# Values estimated by a neural network for possibly hypothetical materials (not simulated directly)

Calculations on hexagonal sodium phosphide (0001)/cubic sodium chloride (110) with ML-r2SCAN+rVV10 with HSE06 band edges yield a valence offset (film less substrate) of 4.21 eV. With ML-r2SCAN with HSE06 band edges, we obtain for a native Mo interstitial in gadolinium molybdate in P21/c (remark: further charges may be stable) a transition level above valence band (+1/0) of 4.14 eV. With ML-r2SCAN+rVV10, we obtain for Ga2RuOS2 in I4/mmm an estimated band gap of 0.00 eV. With ML-r2SCAN, we obtain for K2UO4 in Pbam (remark: without LO-TO splitting) a highest zone-center phonon frequency of 713 cm-1.